Machine-learning estimates, not calculations

SiC, Lu substituting C and migrating via a C vacancy with charge +3, 4H; ML-predicted r2SCAN; activation energy for migration 5.39 eV